Estimates, from a fitted model

# ML-estimated cell parameter a [nm]; ML-estimated formation enthalpy per atom [eV/atom]
SrAu2Pt2 (I4/mmm) is 0.4901, -0.48
Ta3.96Ti0.04AlC3 (P63/mmc, hexagonal) is 0.3075, -0.64
Mn2.7Pt0.3Sn (P-43m, cubic) is 0.5891, -0.13
HoPbPt (P-62m, hexagonal) is 0.772, -0.9
K3Cr2Cl9 (P63/mmc, hexagonal) is 0.711, -1.8
Li2.7As0.5Se0.5 (Fm-3m, cubic) is 0.5432, -1.0
AlI (P42/ncm, tetragonal) is 0.5782, -0.49
Ca0.98Mn0.992Mg0.022Fe0.0057Ni0.0003C2O6 (R-3c, rhombohedral) is 0.5124, -2.2
RbAgSe (P4/nmm) is 0.4599, -0.78
Nb3Pd (Pm-3n, cubic) is 0.5107, -0.19
Ti4Sr6Yb2O17 (P63/mmc, hexagonal) is 0.5695, -3.5
NbHg (Pm-3m) is 0.3161, 0.06
Tl2VCr6Cl18 (R-3, rhombohedral) is 0.944, -1.4
Sb2Zn0.3Pb0.7O6 (P-31m, trigonal) is 0.5549, -1.6
Ta0.95V0.05Si2 (P6222, hexagonal) is 0.4837, -0.46
Tl4SnBr6 (R-3c, rhombohedral) is 0.974, -0.9
Cs3LiP2O6Cl2 (P-3m1, trigonal) is 0.6045, -2.5
Ba0.96Ca0.04MnO3 (R-3m, rhombohedral) is 0.5652, -2.6
Ba2Co2Sb2O (P63/mmc, hexagonal) is 0.4445, -1.1
Sc2ZnO4 (I41/a, tetragonal) is 0.854, -3.3
Rb2Mg2C6S6Cl6O3 (P63cm, hexagonal) is 1.099, -0.9
TbSnAg (P-6m2, hexagonal) is 0.4682, -0.61
LuCuMg (P-62m, hexagonal) is 0.749, -0.21
Al2RuO (P4/mmm, tetragonal) is 0.3622, -1.5